Machine-learning estimates

Q: What does ML-r²SCAN+rVV10 with HSE06 band edges give for rock-salt ThSe (100)/orthorhombic AlGaN2 (010) [wurtzite (10-10)], lattice match 4 (remark: this method failed a lab check)?
A: The electron barrier height is 1.65 eV.

Task: estimate the ML-r²SCAN+U result for CdPtF6 (P-1).
Answer: B0 31.7 GPa